Approximate values from a learned model:

[ML-DD-r2SCANH with spin-orbit coupling] YGaF6 in Pmn2_1: Eg^dir − Eg (DD-r2SCANH) = 0.01 eV
[ML-DD-r2SCANH with spin-orbit coupling] Pb2GeS4 in P2_1: Eg^dir − Eg (DD-r2SCANH) = 0.20 eV
[ML-DD-r2SCANH with spin-orbit coupling] Sr4La2Ti6NiO21 in Cmmm: Eg^dir − Eg (DD-r2SCANH) = 0.01 eV
[ML-DD-r2SCANH with spin-orbit coupling] Tl4(SeO4)Te in P2_13: Eg^dir − Eg (DD-r2SCANH) = 0.04 eV
[ML-DD-r2SCANH] Rb2TbGdS4 in R-3m (remark: 4f levels left out): Eg^dir − Eg (DD-r2SCANH) = 0.29 eV
[ML-DD-r2SCANH with spin-orbit coupling] Sr3Sn4P6 in P2_1/m: Eg^dir − Eg (DD-r2SCANH) = 0.05 eV
[ML-DD-r2SCANH with spin-orbit coupling] Ba2Si3S8 in C2/m: Eg^dir − Eg (DD-r2SCANH) = 0.09 eV
[ML-DD-r2SCANH with spin-orbit coupling] Ag2Al2TeS3 in C2: Eg^dir − Eg (DD-r2SCANH) = 0.02 eV
[ML-DD-r2SCANH with spin-orbit coupling] B5As2P3O20 in P-3: Eg^dir − Eg (DD-r2SCANH) = 0.08 eV
[ML-DD-r2SCANH with spin-orbit coupling] MgBe3GeN4 in P3m1: Eg^dir − Eg (DD-r2SCANH) = 0.01 eV
[ML-DD-r2SCANH with spin-orbit coupling] IC2 in Cm: Eg^dir − Eg (DD-r2SCANH) = 0.24 eV
[ML-DD-r2SCANH with spin-orbit coupling] Li2CdV4O8 in R-3m: Eg^dir − Eg (DD-r2SCANH) = 0.04 eV
[ML-DD-r2SCANH with spin-orbit coupling] NaCa7W8O31F in P1: Eg^dir − Eg (DD-r2SCANH) = 0.02 eV
[ML-DD-r2SCANH with spin-orbit coupling] Ba5Nb4O15 in P-3m1: Eg^dir − Eg (DD-r2SCANH) = 0.02 eV
[ML-DD-r2SCANH with spin-orbit coupling] Br3Ag3W2O6F6 in R-3: Eg^dir − Eg (DD-r2SCANH) = 0.04 eV
[ML-DD-r2SCANH with spin-orbit coupling] ErCu3S3 in R-3 (remark: 4f levels left out): Eg^dir − Eg (DD-r2SCANH) = 0.26 eV